Approximate values from a learned model for possibly hypothetical materials (not calculations):

Au4Sn2GeAs (No. 139) was studied in ML-DFT-r2SCAN, where its highest plasma frequency ωp in any direction equals 8.52 eV.